Machine-learning estimates for real and hypothetical materials (not simulated directly).

Formula, Space group, Case, Theory, Mean tensile surface stress (τ11 + τ22)/2 [N/m]
ScGaO3, C2/c, (110) face, ML-r2SCAN, 0.81